Estimated by a model fitted to DFT

monoclinic HfO2, one As atom in place of a host Hf atom paired with a single H interstitial at nearest-neighbour distance; surrogate HSE06; binding energy evaluated at the host's own trapped hole's level: 0.2 eV